Estimates, from a fitted model

# ML-estimated enthalpy of formation [eV/atom]; ML-estimated average atomic volume [Å³ per atom]; ML-estimated volume modulus [GPa]
Cl6K2NdRb: -2.4 33.1 16.7
Fe3BN3: -0.36 9.45 166
Fe2Au5F21: -1.5 14.25 23.1
C3Ga4: 0.16 12.69 141
PdY: -0.9 21.6 92
SnAu3: -0.10 18.26 116
IrKO3: -1.2 13.49 105
Ge5N8Sr2: -0.55 13.90 127
GaAs0.99N0.01: -0.40 22.5 74
Nb2SbV: -0.31 17.26 168
SiH2SO5: -1.8 10.12 36.8
In3O4: -1.9 13.14 176
Cl14Cs4CuPb2: -1.5 31.5 12.4
BaF3K: -3.7 20.4 40.1
monoclinic Ag2NiSe2 (C2/m): -0.22 18.57 70
FeHoS3: -1.4 19.15 80